A machine-learned model estimated all of the following values to approximate the stated functional; they are not calculations or measurements. Some random noise has been added.

We report the surrogate HSE06 association energy for neutral defects (energy released on pairing) for the Mn<sub>Si</sub>–Sc<sub>Si</sub> pair in diamond cubic Si as 1.79 eV.
Turning to an extra gold atom between lattice sites added to a complex of one vacancy and two Be on adjoining lattice sites in diamond-cubic Ge, the surrogate HSE06 attachment energy (one extra neutral interstitial joining a neutral cluster, positive if bound) amounts to 4.0 eV.
In surrogate HSE06, the binding energy of the complex for neutral defects (energy cost of separating the pair) associated with Ru on Si's site next to interstitial H in zinc-blende SiGe (F-43m, an ordered alloy) is 1.8 eV.
Question: For a C-for-Si substitution paired with a P-for-Ge substitution in zinc-blende SiGe (an ordered alloy), what is the association energy for neutral pair from neutral constituents (positive if bound) in surrogate HSE06? Answer: 0.20 eV.
We consider the Co-N pair (Co_{Si}–N_{i}) in silicon, for which the surrogate HSE06 association energy (positive means attraction) for neutral defects is 1.7 eV.
This section concerns the Ag<sub>Ge</sub>-Hf<sub>i</sub> associate in diamond-cubic Ge, whose binding energy (positive if they attract) (between neutral defects) in surrogate HSE06 is 2.0 eV.
With exchange and correlation described by surrogate HSE06, the pairing energy (isolated defects minus complex) for neutral defects for Be at a substitutional site neighboring Br at a substitutional site in diamond cubic silicon is about 2.5 eV.
Based on surrogate HSE06, the pairing energy (neutral defects, positive = bound) for a La–Se defect pair (La_Si–Se_Ge) in zinc-blende Si₀.₅Ge₀.₅ (compositionally ordered alloy) is estimated at 2.9 eV.
What does surrogate HSE06 give for the complex binding energy (neutral defects, > 0 is attractive) of Mn on Si's site next to interstitial C in zinc-blende SiGe (F-43m, an ordered alloy)? about 2.3 eV.
In surrogate HSE06, the binding energy of the added interstitial associated with a vacant site bordered by four Be in substitutional positions in Si after capturing interstitial carbon (remark: all defects neutral) is 1.6 eV.
For Au on Si's site next to vanadium on Si's site in zinc-blende SiGe (F-43m, an ordered alloy), surrogate HSE06 gives the binding energy (neutral defects, > 0 is attractive) as about 1.49 eV.
Question: For a vacant site bordered by one S in substitutional positions in diamond-cubic germanium (Fd3̄m, #227) with the zinc interstitial attached, what is the interstitial binding energy (relative to the existing neutral cluster and a distant neutral interstitial, positive if bound) in surrogate HSE06? Answer: 4.0 eV.
Density functional theory with surrogate HSE06 puts the association energy (isolated defects minus complex) for neutral defects for a pair made of substitutional Ba and a C interstitial (Ba_Si–Cᵢ) in diamond cubic elemental silicon at 1.56 eV.
In the case of a pair made of a N substitutional on Ge and a Ni substitutional on Ge (N(Ge)–Ni(Ge)) in zinc blende Si0.5Ge0.5 (compositionally ordered alloy), the binding energy (positive if they attract) (between neutral defects) from surrogate HSE06 is about 1.3 eV.
System: a defect pair of palladium substituting for germanium and a missing silicon atom in zincblende Si$_{0.5}$Ge$_{0.5}$ (alloy with ordered site occupancy); functional: surrogate HSE06; E$_b$ for neutral pair from neutral constituents (energy cost of separating the pair): 1.7 eV.
The surrogate HSE06 value of the complex binding energy for neutral pair from neutral constituents (energy released on pairing) for interstitial Mo next to interstitial Zr in diamond cubic Si (Fd-3m) is 1.22 eV.
If you need the interstitial detachment energy (cost of moving the added interstitial far from the cluster, all species neutral) for an extra palladium atom between lattice sites trapped by a dopant-vacancy complex of composition Al4V in germanium (Ge), surrogate HSE06 gives 2.3 eV.
In the case of the complex formed when one palladium atom in an interstitial position joins a dopant-vacancy complex of composition In2V in diamond cubic Si (Fd-3m) (remark: all defects neutral), the binding energy of the added interstitial from surrogate HSE06 is about 2.5 eV.
